rhombohedral ordered Zr2Al2.5Ga2.5Pd2 (R3m), (11-20) surface plane / ML-r2SCAN meta-GGA / work function Φ: 4.28 eV
tetragonal Cu2CdSiTe4 (103) covered by cubic Ta (100), fit 3 / ML-r2SCAN+rVV10 (remark: this method failed a lab check) / W_sep: 2.78 J m⁻²
Al (111)/Hf-terminated SrHfO3 (010) / ML-r2SCAN+rVV10 with HSE06 band edges / n-SBH: 1.73 eV
Pnma SrSnO3(010) on Pnnm FeAs2(101) / ML-r2SCAN+rVV10 with HSE06 band edges / valence band step from FeAs2 to SrSnO3: -2.39 eV
amorphous 48.8SiO2–22Ta2O5–29.3HfO2 (mol%) / ML-r2SCAN+rVV10 (remark: a learned potential made the glass) / modulus of elasticity in tension: 80 GPa
ZnxCd1−xSe (x = 0.375)/HgxMg1−xS (x = 0.6875), pseudomorphic on MgS(001) / ML-HSE06 + SOC (remark: this method failed a lab check) / conduction band step from Zn0.375Cd0.625Se to Hg0.6875Mg0.3125S: -0.64 eV
single-layer GaSe supported on Y (0001) / ML-r2SCAN+rVV10 / unrelaxed work of adhesion: 4.73 J m⁻²
monolayer SnO on Pt(111) / ML-r2SCAN+rVV10 / unrelaxed work of adhesion: 2.43 J m⁻²
BiTe3 (P4/nmm), (110) surface / ML-r2SCAN+rVV10 / surface energy γ: 0.27 J m⁻²
InxAl1−xAs (x = 0.6875)/Hg0.6875Mg0.3125S0.375Se0.625, pseudomorphic on In0.3125Ga0.6875As(001) / ML-HSE06 + SOC (remark: this method failed a lab check) / valence band step from Hg0.6875Mg0.3125S0.375Se0.625 to In0.6875Al0.3125As: 0.56 eV
GaSb/AlxGa1−xSb (x = 0.3125), pseudomorphic on InP(001) / ML-HSE06 + SOC (remark: this method failed a lab check) / conduction band step from GaSb to Al0.3125Ga0.6875Sb: 0.02 eV
tetragonal Ag1 Al1 Cd2 Te4 (I-42m) / ML-r2SCAN meta-GGA / bulk modulus K: 43.2 GPa